Estimated by a model fitted to DFT

Formula & Method & Remark & Work of separation W_sep [J/m²] \\
\hline
ThIr5(0001) deposited on SmSI(0001) & ML-r²SCAN+rVV10 & this method failed a lab check: work of separation & 1.01 \\
PdAs2(111) deposited on Al4C3(0001) & ML-r²SCAN+rVV10 & this method failed a lab check: work of separation & 1.36 \\
TaN(10-11) (P-6m2) deposited on La3TaO7(001) & ML-r²SCAN+rVV10 & this method failed a lab check: work of separation & 2.98 \\
InGaAs2(100) [zincblende (110)] deposited on TlF(001) & ML-r²SCAN+rVV10 & - & 0.4 \\
MnIr(101) deposited on Pd13Te3(111) & ML-r²SCAN+rVV10 & - & 3.39 \\
PdCoO2(01-15) deposited on rhombohedral Ga2O3(01-12) & ML-r²SCAN+rVV10 & this method failed a lab check: work of separation & 1.45 \\
P63/mmc Nb4AlC3(0001) on R-3m KYS2(0001) & ML-r²SCAN+rVV10 & this method failed a lab check: work of separation & 0.32 \\
ZrTe(11-20) deposited on PbTe(110) & ML-r²SCAN+rVV10 & this method failed a lab check: work of separation & 1.11 \\
Ti5Se4(100) deposited on V3Si(100) & ML-r²SCAN+rVV10 & - & 1.87 \\
I4/mcm Cr5B3(112) on Pmn21 Cu3PSe4(010) & ML-r²SCAN+rVV10 & this method failed a lab check: work of separation & 3.04 \\
YZn(100) deposited on TmAu(111) & ML-r²SCAN+rVV10 & - & 2.6 \\
Fd-3m LaPt2(110) on Fm-3m K2Te(110) & ML-r²SCAN+rVV10 & this method failed a lab check: work of separation & 0.85 \\
K(111) deposited on CaHBr(001) & ML-r²SCAN+rVV10 & this method failed a lab check: work of separation & 0.19 \\
LaSb(100) deposited on GeS(100) & ML-r²SCAN+rVV10 & this method failed a lab check: work of separation & 0.66 \\
Fe3Al(100) deposited on VH2(110) & ML-r²SCAN+rVV10 & - & 4.21 \\
P63/mmc NiSb(10-11) on Pm-3m FeRh(111) & ML-r²SCAN+rVV10 & - & 3.64 \\
Amm2 KNbO3(100) on P21/c NdS2(010) & ML-r²SCAN+rVV10 & - & 0.95 \\
SrO2(001) deposited on HfO2(001) (Pbca) & ML-r²SCAN+rVV10 & - & 1.39 \\
LaMg3(110) deposited on GdSb(100) & ML-r²SCAN+rVV10 & - & 1.67 \\
Ga(111) deposited on Ni3Sn4(20-1) & ML-r²SCAN+rVV10 & - & 2.07 \\
Al(111) deposited on KNiF3(100) & ML-r²SCAN+rVV10 & this method failed a lab check: work of separation & 0.61 \\
K(110) coating on α-MoB-structured WB(110) & ML-r²SCAN+rVV10 & this method has passed no lab check, and failed one on pairs that react & 1.18 \\
PdCu3(100) deposited on SrHfO3(010) & ML-r²SCAN+rVV10 & this method failed a lab check: work of separation & 1.46 \\
HoAuSn(110) deposited on CdAs2O6(10-10) & ML-r²SCAN+rVV10 & - & 3.01 \\